# Properties predicted by machine learning (not simulated directly)

According to ML-r2SCAN and r2SCAN+rVV10, Nb2O5 (niobium oxide) (P21/m) has an electronic permittivity of 4.93. According to ML-hybrid DFT (HSE06), BaZnCo2F8 (barium zinc cobalt fluoride) (P-1) has an electronic permittivity of 2.29. At the ML-hybrid DFT (HSE06) level, Ni2As2O7 (P21/c) shows an electronic permittivity of 3.46. According to ML-hybrid DFT (HSE06), AgNb2O6 (silver niobium oxide) (Immm) has an electronic permittivity of 7.08. According to ML-hybrid DFT (HSE06), CaY2Po4 (C2/m) has an electronic permittivity of 8.1. At the ML-hybrid DFT (HSE06) level, Na2BeMgO4 (sodium beryllium magnesium oxide) (P21/c) shows an electronic permittivity of 2.54. According to ML-r2SCAN+U and HSE06, MnIn2GaO6 (Cmmm) has an electronic permittivity of 4.48. According to ML-DFT (r2SCAN), LuGa3O6 (lutetium gallium oxide) (I41/acd) has an electronic permittivity by r2SCAN of 3.84. According to ML-hybrid DFT (HSE06), Zn3Ge2O7 (Cmc21) has an electronic permittivity of 4.01. At the ML-DFT (r2SCAN) level, BaTb2PdO5 (barium terbium palladium oxide) (Pnma) shows an electronic permittivity by r2SCAN of 5.07. At the ML-DFT (r2SCAN) level, Cu3Be2B3Te8 (Pc) shows an electronic permittivity by r2SCAN of 9.5. According to ML-DFT (r2SCAN), BaIn2GaO5 (Pccn) has an electronic permittivity by r2SCAN of 4.63. According to ML-hybrid DFT (HSE06), Rb2AgAs (Cmcm) has an electronic permittivity of 5.82. At the ML-DFT (r2SCAN) level, K3AsSe4 (P42/nmc) shows an electronic permittivity by r2SCAN of 4.16. According to ML-r2SCAN+rVV10 and HSE06, TlGeS2 (Pnma) has an electronic permittivity of 6.87. At the ML-r2SCAN and PBEsol+U level, LaBiOS2 (Pnma) shows an electronic permittivity of 10.0. According to ML-DFT (r2SCAN), La3Sc2AlO9 (lanthanum scandium aluminum oxide) (P-1) has an electronic permittivity of 4.56. According to ML-DFT (r2SCAN), Na2HgSnSe4 (Pc) has an electronic permittivity by r2SCAN of 5.48. According to ML-DFT (r2SCAN), InPo3Te2MoBr10 (Pca21) has an electronic permittivity by r2SCAN of 5.86. According to ML-DFT (r2SCAN), Ca6Sn3Se4O8 (P21) has an electronic permittivity by r2SCAN of 4.72. At the ML-r2SCAN+U and HSE06 level, Al2VSnO6 (P3) shows an electronic permittivity of 3.85. At the ML-hybrid DFT (HSE06) level, Tl2HfF6 (P-31m) shows an electronic permittivity of 2.62. At the ML-DFT (r2SCAN) level, KCeMg3NbIn6O17 (Cm) shows an electronic permittivity of 3.99. According to ML-hybrid DFT (HSE06), Lu7InTa8O32 (lutetium indium tantalum oxide) (C2) has an electronic permittivity of 4.18.